Output of a DFT surrogate for known or invented materials.

When WInN3 (C2/c) is calculated with ML-DFT-r2SCAN, the vibrational free energy (1000 K) is -222 meV/atom.
We ran ML-DFT-r2SCAN on GaF3 (R-3c) and found that its vibrational free energy (600 K) is -60 meV/atom.
When Sn3Zn6Al2MnSr3 (I4mm) is calculated with ML-DFT-r2SCAN, the reflectance (633 nm) is 53.1 %.
We ran ML-r2SCAN with spin–orbit coupling on C14H16O4Se (C2/c) and found that its conduction spin splitting is 0.0 meV.
When PdCo2Ta (P4/mmm) is calculated with ML-DFT-r2SCAN, the reflectance (633 nm) is 63.8 %.
When LiVO3 (R3c) is calculated with ML-DFT-r2SCAN, the largest clamped film e31f is 4.9 C/m².
We ran ML-DFT-r2SCAN on Ag5Cu2 (I4/mmm) and found that its lowest plasmon is 7.4 eV.
When HfRh6Y5 (Cmmm) is calculated with ML-DFT-r2SCAN, the interband ε2 (0.5 eV) is 69.
When Ni4MgGe6 (I-42m) is calculated with ML-DFT-r2SCAN, the mean sound speed is 2.26 km/s.
We ran ML-DFT-r2SCAN on Ru2InP (P63/mmc) and found that its lead of parallel spins over the best other order is 1 meV per magnetic atom.
We ran ML-r2SCAN+rVV10 on Ta16TiBa7O48 (P-31m) (T/K = 300) and found that its tunnelling percent of conductivity is 18.4.
We ran ML-DFT-r2SCAN on La5As2O10Cl (C2/m) and found that its strongest infrared line's intensity is 1971 km/mol.